Machine-learning estimates, not calculations

diplatinum silicide (112) covered by YGa2 (11-20); ML-predicted r2SCAN+rVV10; work per unit area to separate the interface into two free surfaces: 2.76 J m⁻²
PtGeSe (010) covered by iron (100); ML-predicted r2SCAN+rVV10 (remark: this method failed a lab check: work of separation); work per unit area to separate the interface into two free surfaces: 1.93 J m⁻²
thallium (0001)–CuAl2-type dimolybdenum boride (101) interface; ML-predicted r2SCAN+rVV10 (remark: this method has passed no lab check, and failed one on pairs that react); reversible work per unit area to separate the interface into two free surfaces: 1.99 J m⁻²
Fm-3m Cs2ZrCl6(110) on Cmcm CaPtO3(110); ML-predicted r2SCAN+rVV10; work per unit area to separate the interface into two free surfaces: 0.67 J m⁻²
gold (111) covered by vanadium monoboride (010); ML-predicted r2SCAN+rVV10; work per unit area to separate the interface into two free surfaces: 3.56 J m⁻²
beryllium (0001)–andalusite-type Al2SiO5 (101) interface; ML-predicted r2SCAN+rVV10 (remark: this method failed a lab check: a work of adhesion's change between two substrates); reversible work per unit area to separate the interface into two free surfaces: 1.04 J m⁻²
tetragonal germanium dioxide (100) covered by trititanium aluminide (10-10); ML-predicted r2SCAN+rVV10 (remark: this method failed a lab check: work of separation); work per unit area to separate the interface into two free surfaces: 5.41 J m⁻²
NbGa3 (001) covered by Ti2AlC (0001); ML-predicted r2SCAN+rVV10; work per unit area to separate the interface into two free surfaces: 4.36 J m⁻²